Estimates, from a fitted model

ML-estimated heat of formation [eV/atom]:
WCa2S4, -1.58
BiO, -1.03
LaAl0.3Ni4.7, -0.29
Ga2Mn, -0.19
Mg3Cu8GeS9, -0.68
CuI2, -0.23
CsNaO, -1.33
CsO3, -0.68